Rh (111) deposited on TiSi2 (111) (C49 structure)
functional: ML-r2SCAN+rVV10
remark: this method failed a lab check
adhesion energy W_ad (capped at twice the metal's surface energy): 4.65 J/m²

Ba(110) on LiNbO3(11−20) (lithium niobate structure)
functional: ML-r2SCAN+rVV10
remark: this method failed a lab check
adhesion energy W_ad (capped at twice the metal's surface energy): 0.81 J/m²

Zn (0001) deposited on Mo5Si3 (101) (W5Si3 type)
functional: ML-r2SCAN+rVV10
remark: this method failed a lab check
adhesion energy W_ad (capped at twice the metal's surface energy): 1.12 J/m²

Nb (110) deposited on Mo2N (100) (anti-anatase type)
functional: ML-r2SCAN+rVV10
remark: this method failed a lab check
adhesion energy W_ad (capped at twice the metal's surface energy): 4.32 J/m²